Machine-learning estimates, not calculations

cubic InP (space group F-43m, #216), As–P defect pair (As_In–P_In) / surrogate DFT-HSE06 / binding energy (As_In^{0} + P_In^{2+} ⇌ (As_In-P_In)^{2+}, energy released on pairing): 0.53 eV
cuprite Cu2O (space group Pn-3m, #224), migration of the W interstitial, charge state +1 / surrogate DFT-r2SCAN / migration barrier: 1.16 eV
monoclinic ZrO2 (space group P21/c), Cl on O's site next to In on Zr's site / ML-predicted DFT-HSE06 / binding energy (neutral pair from neutral constituents, energy released on pairing): 5.14 eV
B4 ZnO, Ga–Ge defect pair (Ga_Zn–Ge_Zn) / ML-DFT-HSE06 / binding energy (Fermi level in the middle of the gap, energy released on pairing): -0.94 eV
alpha-Al2O3 (space group R-3c), P on Al's site next to Sr on Al's site / ML-estimated DFT-HSE06 (remark: shallow levels aren't counted) / trap level E_t − E_v (2+/+): 0.49 eV
polar orthorhombic HfO2 (space group Pca21, #29), migration of the Fe interstitial, charge state 0 / ML-DFT-HSE06 / migration barrier: 1.54 eV
ordered Hf0.5Zr0.5O2 (space group Pc, #7), Fe–O defect pair (Fe_Zr–O_Hf), ordered alloy / ML-predicted DFT-HSE06 / binding energy (Fe_Zr^{2-} + O_Hf^{5-} ⇌ (Fe_Zr-O_Hf)^{7-}, energy released on pairing): -0.6 eV
4H-SiC (space group P63mc, #186), F–C defect pair (F_C–C_i) / ML-predicted DFT-HSE06 / binding energy (F_C^{+} + C_i^{+} ⇌ (F_C-C_i)^{2+}, energy released on pairing): 2.88 eV
A-La2O3, Ta–Ni defect pair (Ta_La–Ni_i) / ML-estimated DFT-HSE06 (remark: shallow levels aren't counted) / acceptor ionization energy (0/-): 4.83 eV
rutile SnO2, Mn–Zn defect pair (Mn_Sn–Zn_Sn) / estimated DFT-HSE06 / binding energy (Mn_Sn^{+} + Zn_Sn^{+} ⇌ (Mn_Sn-Zn_Sn)^{2+}, energy released on pairing): 0.78 eV
wurtzite GaN (space group P63mc), Sn on Ga's site next to interstitial N / ML-estimated DFT-HSE06 (remark: shallow levels aren't counted) / trap level E_t − E_v (+/0): 1.79 eV
alpha-quartz SiO2 (space group P3221, #154), B–Fe defect pair (B_Si–Fe_i) / ML-estimated DFT-HSE06 / binding energy (B_Si^{-} + Fe_i^{0} ⇌ (B_Si-Fe_i)^{-}, energy released on pairing): 0.31 eV
zinc-blende GaP (space group F-43m, #216), vacancy-mediated Re diffusion on the Ga sublattice, charge state +1 / estimated DFT-r2SCAN / migration barrier: 2.5 eV
monoclinic Ga2O3, vacancy–Ga defect pair (V_O–Ga_i) / ML-DFT-HSE06 / binding energy (V_O^{2+} + Ga_i^{3+} ⇌ (V_O-Ga_i)^{5+}, energy released on pairing): -1.46 eV
β-Si3N4, Y–C defect pair (Y_Si–C_i) / estimated DFT-HSE06 / binding energy (Y_Si^{-} + C_i^{+} ⇌ (Y_Si-C_i)^{0}, energy released on pairing): 1.28 eV
diamond-cubic Ge, O–Sb defect pair (O_Ge–Sb_Ge) / ML-predicted DFT-HSE06 (remark: shallow levels aren't counted) / trap level E_t − E_v (+/-): 0.51 eV
zinc-blende GaAs (space group F-43m), F on As's site next to interstitial H / ML-predicted DFT-HSE06 / binding energy (F_As^{0} + H_i^{+} ⇌ (F_As-H_i)^{+}, energy released on pairing): 1.96 eV
cubic Y2O3 (space group Ia-3), S on O's site next to interstitial vanadium (V, which isn't a vacancy) / ML-DFT-HSE06 (remark: shallow levels aren't counted) / trap depth E_c − E_t (3+/2+): 3.29 eV
orthorhombic Si2N2O (space group Cmc21, #36), migration of the Co interstitial, charge state +2 / ML-predicted DFT-r2SCAN / migration barrier: 0.43 eV
bixbyite In2O3 (space group Ia-3, #206), Fe–Na defect pair (Fe_In–Na_i) / ML-DFT-HSE06 (remark: shallow levels aren't counted) / trap level E_t − E_v (+/0): 1.92 eV
indium gallium zinc oxide (InGaZnO4) (space group P2/m, #10), Sn–vacancy defect pair (Sn_Zn–V_In), ordered alloy / ML-estimated DFT-HSE06 / binding energy (neutral pair from neutral constituents, energy released on pairing): 4.79 eV
rutile TiO2, Cl–Li defect pair (Cl_i–Li_i) / surrogate DFT-HSE06 (remark: shallow levels aren't counted) / trap level E_t − E_v (2+/+): 2.09 eV
diamond cubic Si (space group Fd-3m), N on Si's site next to interstitial vanadium (V, which isn't a vacancy) / ML-predicted DFT-HSE06 (remark: shallow levels aren't counted) / trap level E_t − E_v (+/0): 0.54 eV
calcium fluoride (CaF2) (space group Fm-3m, #225), La–Zr defect pair (La_Ca–Zr_Ca) / estimated DFT-HSE06 (remark: shallow levels aren't counted) / trap level E_t − E_v (+/0): 8.68 eV
2H-WSe2, Cl–Mn defect pair (Cl_i–Mn_i) / ML-estimated DFT-HSE06 / binding energy (Fermi level at the valence band maximum, energy released on pairing): -0.56 eV
2H-WS2 (space group P63/mmc, #194), Cd–Re defect pair (Cd_W–Re_W) / surrogate DFT-HSE06 (remark: shallow levels aren't counted) / trap level E_t − E_v (-/2-): 1.08 eV
alpha-quartz GeO2 (space group P3121, #152), F–S defect pair (F_O–S_O) / estimated DFT-HSE06 (remark: shallow levels aren't counted) / trap level E_t − E_v (2+/+): 0.8 eV
zinc-blende ZnS (space group F-43m, #216), migration of the Sn interstitial, charge state +4 / estimated DFT-r2SCAN / migration barrier: 1.94 eV
HfSiO4 (space group I41/amd), Mn migration by the interstitial mechanism, zircon-type, charge 0 / ML-DFT-r2SCAN / migration barrier: 0.49 eV